ML estimates.

When Ti6NiP2 (P-62m) is calculated with ML-r²SCAN, the Drude plasma frequency is 2.88 eV.
When hexagonal cobalt monophosphide (P-6m2) is calculated with ML-r²SCAN, the Drude plasma frequency is 4.60 eV.